Estimates for ideal, clean interfaces

| crystal | theory | remark | result |
|---|---|---|---|
| film of orthorhombic PtGe(001) on cubic Ir(100) | surrogate r2SCAN+rVV10 | - | work per unit area to separate the interface into two free surfaces 3.73 J m⁻² |
| Re(0001) on a LaPO4(010) substrate | surrogate r2SCAN+rVV10 | this method failed a lab check: a work of adhesion's change between two substrates | reversible work per unit area to separate the interface into two free surfaces 0.64 J m⁻² |
| film of trigonal SiTe2(0001) on monoclinic PbTi3O7(001) | surrogate r2SCAN+rVV10 | this method failed a lab check: work of separation | work per unit area to separate the interface into two free surfaces 0.43 J m⁻² |
| film of cubic BaNbO3(100) on face-centered cubic Ag(110) | surrogate r2SCAN+rVV10 | - | work per unit area to separate the interface into two free surfaces 1.31 J m⁻² |
| P-3m1 ZrSe2(0001) on P21/c As2S3(010) | surrogate r2SCAN+rVV10 | - | work per unit area to separate the interface into two free surfaces 0.23 J m⁻² |
| film of B2 PrCd(110) on tetragonal Ta3B2(100) | surrogate r2SCAN+rVV10 | - | work per unit area to separate the interface into two free surfaces 2.95 J m⁻² |
| Cmcm HfSi2(010) on P4/nmm CaHBr(001) | surrogate r2SCAN+rVV10 | this method failed a lab check: work of separation | work per unit area to separate the interface into two free surfaces 0.16 J m⁻² |
| film of tetragonal Ba4As2O(001) on C-type Lu2O3(100) | surrogate r2SCAN+rVV10 | - | work per unit area to separate the interface into two free surfaces 1.53 J m⁻² |
| film of hcp Er(10-10) on cubic YZn(111) | surrogate r2SCAN+rVV10 | - | work per unit area to separate the interface into two free surfaces 2.5 J m⁻² |
| film of cubic FeCo(110) on cubic MgTe2(110) | surrogate r2SCAN+rVV10 | this method failed a lab check: work of separation | work per unit area to separate the interface into two free surfaces 1.79 J m⁻² |
| Pm-3n W(100) on R-3m HgIn(10-14) | surrogate r2SCAN+rVV10 | - | work per unit area to separate the interface into two free surfaces 2.96 J m⁻² |
| film of marcasite-type NiSb2(101) on cubic NbRuSb(100) | surrogate r2SCAN+rVV10 | this method failed a lab check: work of separation | work per unit area to separate the interface into two free surfaces 2.17 J m⁻² |